Machine-learning estimates for real and hypothetical materials

At the ML-HSE06 level, Hf replacing Ge in germania (P3$_{2}$21, No. 154) (remark: further charges may be stable) shows a (0/-) thermodynamic transition level above the valence band edge of 5.90 eV.
At the ML-r2SCAN with HSE06 band edges level, Fe replacing Hf in ordered Hf$_{0.75}$Zr$_{0.25}$O$_{2}$ (I$\bar{4}$2m, No. 121) (remark: further charges may be stable) shows a (0/-) thermodynamic transition level above the valence band edge of 1.54 eV.
At the ML-r2SCAN+rVV10 with HSE06 band edges level, Cl replacing O in C$_{2}$H$_{5}$NaO$_{6}$P$_{2}$Zn (P2$_{1}$/c, No. 14) (remark: further charges may be stable) shows a (0/-) thermodynamic transition level above the valence band edge of 4.34 eV.
According to ML-HSE06, Mo replacing Tc in potassium pertechnetate (I4$_{1}$/a, No. 88) (remark: further charges may be stable) has a (0/-) thermodynamic transition level above the valence band edge of 2.36 eV.
At the ML-HSE06 level, F replacing Se in Ba$_{2}$B$_{4}$Se$_{13}$ (P2$_{1}$/c, No. 14) (remark: further charges may be stable) shows a (0/-) thermodynamic transition level above the valence band edge of 0.79 eV.
At the ML-HSE06 level, W replacing Li in LiBeAsO$_{4}$ (I$\bar{4}$, No. 82) (remark: further charges may be stable) shows a (0/-) thermodynamic transition level above the valence band edge of 5.20 eV.
According to ML-r2SCAN with HSE06 band edges, Si replacing As in Zn$_{7}$As$_{10}$ (Fdd2, No. 43) (remark: further charges may be stable) has a (0/-) thermodynamic transition level above the valence band edge of 0.12 eV.
At the ML-r2SCAN with HSE06 band edges level, Li vacancy in LiSbF6 (R-3) (remark: further charges may be stable) shows a (0/-) thermodynamic transition level above the valence band edge of 2.56 eV.
According to ML-HSE06, N on S's site in Zn4SeS3 (R3m) (remark: further charges may be stable) has a (0/-) thermodynamic transition level above the valence band edge of 0.12 eV.
According to ML-HSE06, Sb replacing Ge in Y$_{3}$CuGeSe$_{7}$ (P6$_{3}$, No. 173) (remark: further charges may be stable) has a (0/-) thermodynamic transition level above the valence band edge of 1.40 eV.
According to ML-r2SCAN+rVV10 with HSE06 band edges, N replacing Se in Al$_{4}$SnSe$_{7}$ (Pc, No. 7) (remark: further charges may be stable) has a (0/-) thermodynamic transition level above the valence band edge of 0.60 eV.
According to ML-r2SCAN with HSE06 band edges, an Ag-site vacancy in CaAgLaS$_{3}$ (P2$_{1}$/m, No. 11) (remark: further charges may be stable) has a (0/-) thermodynamic transition level above the valence band edge of 0.16 eV.
According to ML-HSE06, an In-site vacancy in Y$_{3}$InO$_{6}$ (Cmc2$_{1}$, No. 36) (remark: further charges may be stable) has a (0/-) thermodynamic transition level above the valence band edge of 1.48 eV.
At the ML-r2SCAN with HSE06 band edges level, a native O interstitial in lithium metagermanate (Cmc2$_{1}$, No. 36) (remark: further charges may be stable) shows a (0/-) thermodynamic transition level above the valence band edge of 3.29 eV.
According to ML-DD-RSH-CAM, antisite As on the S sublattice in LiIn$_{2}$AsS$_{2}$ (I$\bar{4}$m2, No. 119) (remark: further charges may be stable) has a (0/-) thermodynamic transition level above the valence band edge of 1.01 eV.
According to ML-r2SCAN with HSE06 band edges, Be replacing P in MgAlGaSiP$_{4}$ (P$\bar{1}$, No. 2) (remark: further charges may be stable) has a (0/-) thermodynamic transition level above the valence band edge of 0.98 eV.
According to ML-HSE06, an Ag-site vacancy in silver aluminium selenide (I$\bar{4}$2d, No. 122) (remark: further charges may be stable) has a (0/-) thermodynamic transition level above the valence band edge of 0.10 eV.
At the ML-DD-RSH-CAM level, Th vacancy in Rb4Th2(Ge2Se6)3 (P-1) (remark: further charges may be stable) shows a (0/-) thermodynamic transition level above the valence band edge of 1.46 eV.
According to ML-HSE06, vanadium replacing Y in yttrium pyrosilicate (P2$_{1}$/m, No. 11) (remark: further charges may be stable) has a (0/-) thermodynamic transition level above the valence band edge of 4.15 eV.
At the ML-DD-RSH-CAM level, an O-site vacancy in barium aluminum niobate (Fm$\bar{3}$m, No. 225) (remark: further charges may be stable) shows a (0/-) thermodynamic transition level above the valence band edge of 4.87 eV.
According to ML-r2SCAN with HSE06 band edges, C replacing O in B$_{3}$LaO$_{6}$ (R$\bar{3}$, No. 148) (remark: further charges may be stable) has a (0/-) thermodynamic transition level above the valence band edge of 3.38 eV.
At the ML-r2SCAN with HSE06 band edges level, N replacing O in Sc$_{6}$BAsO$_{12}$ (P3, No. 143) (remark: further charges may be stable) shows a (0/-) thermodynamic transition level above the valence band edge of 1.16 eV.
According to ML-r2SCAN with HSE06 band edges, C on O's site in HfTa2O7 (Pnna) (remark: further charges may be stable) has a (0/-) thermodynamic transition level above the valence band edge of 2.95 eV.
At the ML-r2SCAN+rVV10 with HSE06 band edges level, a Sn-site vacancy in Ag$_{2}$SnSe$_{2}$S (Cmc2$_{1}$, No. 36) (remark: further charges may be stable) shows a (0/-) thermodynamic transition level above the valence band edge of 0.48 eV.